# Values estimated by a neural network

ML-HSE06 on a learned potential's paths run on stannite CZTS, vacancy-mediated Zn self-diffusion, ion charge: 1, path: the easiest finished: diffusion barrier = 1.20 eV